Surrogate-model predictions

The nearest-neighbour pair of one C atom in place of a host O atom and a single Li atom replacing In in bixbyite In2O3 was studied in surrogate HSE06 (remark: shallow levels aren't counted), where its transition level above valence band (+4/+2) equals 1.87 eV. Within surrogate HSE06, one C atom in an interstitial position in the first coordination shell of O occupying one C site in diamond (C) (remark: shallow levels aren't counted) is found to have a ε(0/-1) − E_V of 3.72 eV. Zr on Y's site next to interstitial Co in bixbyite Y2O3 was studied in ML-predicted HSE06 (remark: shallow levels aren't counted), where its +2/+1 ionization level above the VBM equals 3.95 eV. Within ML-HSE06, Ga on Si's site next to Sn on Si's site in α-quartz SiO2 (remark: shallow levels aren't counted) is found to have a thermodynamic charge transition level (0/-1) from the valence band of 1.58 eV.